A fitted model's guesses for materials that may not exist (not calculations)

When C dissolved in Co (hcp) at 750 K is calculated with ML-r2SCAN, the free energy of segregation to grain boundaries is -0.55 eV.

We ran ML-RPBE on the (301) surface of Rh5W4 [I4/mmm] and found that its adsorption energy of S by RPBE is -2.46 eV.